Predictions of a model fitted to DFT for known or invented materials (not simulated directly):

- amorphous Si77N23 at 2.448 g/cm³: ML-DFT (r2SCAN) (remark: a learned potential made the glass) static dielectric constant 15.4
- amorphous Al50As15S35: ML-DFT (r2SCAN) (remark: a learned potential made the glass) static dielectric constant 10.6
- amorphous 67.5ZnO-19.9In2O3-12.6Ga2O3 (mol%): ML-DFT (r2SCAN) (remark: a learned potential made the glass) static dielectric constant 13.7
- amorphous 71.8SiO2-16.7Al2O3-11.5Y2O3 (mol%): ML-DFT (r2SCAN) (remark: a learned potential made the glass) static dielectric constant 6.98
- amorphous 53.8B2O3-46.2TiO2 (mol%): ML-DFT (r2SCAN) (remark: a learned potential made the glass) static dielectric constant 7.6
- amorphous Hf85La15 oxynitride with 82% N: ML-DFT (r2SCAN) (remark: a learned potential made the glass) static dielectric constant 26.1
- amorphous B53Co27Si20 oxynitride with 17% N: ML-DFT (r2SCAN) (remark: a learned potential made the glass) static dielectric constant 5.78
- amorphous 57MgO-23SrO-20SiO2 (mol%): ML-DFT (r2SCAN) (remark: a learned potential made the glass) static dielectric constant 10.0
- amorphous 46.3B2O3-37.4SiO2-16.3Li2O (mol%): ML-DFT (r2SCAN) (remark: a learned potential made the glass) static dielectric constant 4.53
- amorphous Si80Al17B3 oxide: ML-DFT (r2SCAN) (remark: a learned potential made the glass) static dielectric constant 4.15
- amorphous 51.2SiO2-22Al2O3-26.8ZrO2 (mol%): ML-DFT (r2SCAN) (remark: a learned potential made the glass) static dielectric constant 8.1
- amorphous 63.9ZnO-21.1In2O3-15Al2O3 (mol%): ML-DFT (r2SCAN) (remark: a learned potential made the glass) static dielectric constant 12.8
- amorphous 60.6SnO2-24.5Ga2O3-10.3ZnO-4.5B2O3 (mol%): ML-DFT (r2SCAN) (remark: a learned potential made the glass) static dielectric constant 13.0
- amorphous 24.3In2O3-34.7ZnO-14.6Ga2O3-26.4HfO2 (mol%): ML-DFT (r2SCAN) (remark: a learned potential made the glass) static dielectric constant 15.5
- amorphous 78Bi2O3-22La2O3 (mol%): ML-DFT (r2SCAN) (remark: a learned potential made the glass) static dielectric constant 23.2
- amorphous In97Si3 oxide: ML-DFT (r2SCAN) (remark: a learned potential made the glass) static dielectric constant 15.8
- amorphous 41.2ZnO-37.6SnO2-14.5Ga2O3-6.7In2O3 (mol%): ML-DFT (r2SCAN) (remark: a learned potential made the glass) static dielectric constant 14.1
- amorphous As36Sb31Se33: ML-DFT (r2SCAN) (remark: a learned potential made the glass) static dielectric constant 24.4
- amorphous 29.9Nb2O5-50.6SiO2-19.5WO3 (mol%): ML-DFT (r2SCAN) (remark: a learned potential made the glass) static dielectric constant 10.0
- amorphous 63SiO2-12.7P2O5-8.5La2O3-15.8CaO (mol%): ML-DFT (r2SCAN) (remark: a learned potential made the glass) static dielectric constant 7.24
- amorphous Al46Ni37Ta17 oxynitride with 50% N: ML-DFT (r2SCAN) (remark: a learned potential made the glass) static dielectric constant 14.4
- a-Zr0.88Ba0.08Y0.04O1.478N0.281: ML-DFT (r2SCAN) (remark: a learned potential made the glass) static dielectric constant 24.1
- a-Ag36Se29In35: ML-DFT (r2SCAN) (remark: a learned potential made the glass) static dielectric constant 23.5
- amorphous 46.6Nb2O5-47.3SiO2-6.1In2O3 (mol%): ML-DFT (r2SCAN) (remark: a learned potential made the glass) static dielectric constant 13.3